Estimates, from a fitted model

Columns: ML-estimated thermal conductivity κ [W/(m K)]; ML-estimated mean atomic volume [Å³ per atom]
MgGeSb2: 6.5 30.4
SnS₁.₅₂Se₀.₄₈: 3.5 23.5
NbSe₄Tl₃: 0.35 30.1
AgOTbTe: 1.4 20.2
Al0.88B0.12N: 11 10.10
Cd2SrO3 (space group R-3m): 3.5 14.23
Al₀.₂₈In₀.₇₂As: 6.8 26.2
CS₃Zn: 1.7 19.49
As₂GaRb₃: 1.0 35.9
GeNiO₃ (space group C2/m, no. 12): 9 10.28
Gd₂.₉₆₄Pb₀.₀₃₆Ga₅O₁₂: 6.0 11.86
Hf₆In₂S₂₂ZnZr₃: 1.6 22.5
F₈Li₂LuTb: 3.6 11.90
Al₂GeO₅: 8 10.66
Ge₂Te₆Ti₃: 1.0 25.0
BaH2Se0.2O1.8: 1.7 14.13